Properties predicted by machine learning for known or invented materials

ML-r2SCAN with HSE06's shift predicts that (B2O3)0.399(SiO2)0.35(CaO)0.252 glass (remark: a learned potential made the glass; this method failed a lab check) has an estimated optical band gap (Tauc) of 7.14 eV. ML-r2SCAN with HSE06's shift predicts that amorphous Zr54Al25Hf21 oxide (remark: a learned potential made the glass; this method failed a lab check) has an estimated optical band gap (Tauc) of 5.27 eV. ML-r2SCAN with HSE06's shift gives As16Sb19Se14S51 glass (at.%) (remark: a learned potential made the glass; this method failed a lab check) an estimated optical band gap (Tauc) of 1.75 eV. ML-r2SCAN with HSE06's shift predicts that Zr0.76Al0.24O1.102N0.519 glass (remark: a learned potential made the glass; this method failed a lab check) has an estimated optical band gap (Tauc) of 3.48 eV.